Machine-learning estimates, not calculations

formula & space group & system & functional & pairing energy (> 0 is attractive) for Al_Hf^{0} + Cd_Hf^{0} -> (Al_Hf–Cd_Hf)^{0} [eV] \\
\hline
monoclinic ordered Hf0.5Zr0.5O2 & Pc & Al–Cd complex (Al_Hf–Cd_Hf), ordered mixed crystal & surrogate HSE06 hybrid DFT & 1.15 \\